Neural-network predictions for known or invented materials (not simulated directly).

Al₂CaO₄ in No. 227, missing Ca atom, optimal growth conditions for forming the defect by ML-r2SCAN with HSE06 band edges (remark: further charges may be stable) → defect formation energy E^f for a mid-gap Fermi level 0.9 eV
C6H4CuN6O2 in P21/m, C on N's site, in the growth that favours it most by ML-r2SCAN with HSE06 band edges (remark: further charges may be stable) → defect formation energy E^f for a mid-gap Fermi level 1.5 eV
RuBiSr₂O₆ in No. 14, C atom occupying an O lattice site, optimal growth conditions for forming the defect by ML-r2SCAN with HSE06 band edges (remark: further charges may be stable) → defect formation energy E^f for a mid-gap Fermi level 6.5 eV
Ga6Sn2GeTe3 in I-42d, Si on Ga's site, in the growth that favours it most by ML-r2SCAN+rVV10 with HSE06 band edges (remark: further charges may be stable) → defect formation energy E^f for a mid-gap Fermi level 1.1 eV
GaZn₂CuSe₄ in No. 121, C atom occupying a Se lattice site, optimal growth conditions for forming the defect by ML-r2SCAN with HSE06 band edges (remark: further charges may be stable) → defect formation energy E^f for a mid-gap Fermi level 3.7 eV
NH₄H₂PO₃ in No. 14, N interstitial, optimal growth conditions for forming the defect by ML-r2SCAN with HSE06 band edges (remark: further charges may be stable) → defect formation energy E^f for a mid-gap Fermi level 3.6 eV
In4Sb2O9 in Pbam, N on O's site, in the growth that favours it most by ML-r2SCAN with HSE06 band edges (remark: further charges may be stable) → defect formation energy E^f for a mid-gap Fermi level 2.7 eV
GaTeCl in No. 58, F atom occupying a Te lattice site, optimal growth conditions for forming the defect by ML-r2SCAN+rVV10 with HSE06 band edges (remark: further charges may be stable) → defect formation energy E^f for a mid-gap Fermi level 1.7 eV
willemite (Zn₂SiO₄), Mn atom occupying a Si lattice site by an ML model of the study of a defect (r2SCAN, against HSE06's band edges) (remark: further charges may be stable) → defect formation energy at mid-gap under the most favorable growth conditions 1.7 eV
ZnBa₂F₆ in No. 139, H interstitial defect, optimal growth conditions for forming the defect by ML-r2SCAN with HSE06 band edges (remark: further charges may be stable) → defect formation energy E^f for a mid-gap Fermi level 1.3 eV
Y₂SrSi₃O₁₀ in No. 2, La atom occupying a Sr lattice site, optimal growth conditions for forming the defect by ML-r2SCAN with HSE06 band edges (remark: further charges may be stable) → defect formation energy E^f for a mid-gap Fermi level -0.8 eV
PdS₂ in No. 14, Ag interstitial defect by an ML model of the study of a defect (r2SCAN+rVV10, against HSE06's band edges) (remark: further charges may be stable) → defect formation energy at mid-gap under the most favorable growth conditions 1.1 eV
OsRuSi₄ in No. 64, S interstitial defect, optimal growth conditions for forming the defect by ML-r2SCAN with HSE06 band edges (remark: further charges may be stable) → defect formation energy E^f for a mid-gap Fermi level 4.3 eV
Zn₂HgSe₃ in No. 9, Br atom occupying a Se lattice site by an ML model of the study of a defect (r2SCAN+rVV10, against HSE06's band edges, with one trapped carrier's self-interaction removed) (remark: further charges may be stable) → defect formation energy at mid-gap under the most favorable growth conditions 0.3 eV
Be₂GeSiAs₄ in No. 82, Sb atom occupying an As lattice site by an ML model of the study of a defect (r2SCAN, against HSE06's band edges) (remark: further charges may be stable) → defect formation energy at mid-gap under the most favorable growth conditions 0.4 eV
MgB₇ in No. 74, Zn interstitial defect, optimal growth conditions for forming the defect by ML-r2SCAN with HSE06 band edges (remark: further charges may be stable) → defect formation energy E^f for a mid-gap Fermi level 2.7 eV